crystal & theory & remark & gate electrode EWF [eV] \\
\hline
GaOs on top of a-Al₂O₃, with 7 O/nm² at the interface & ML-r2SCAN & a learned potential made the glass; this method failed a lab check & 5.0 \\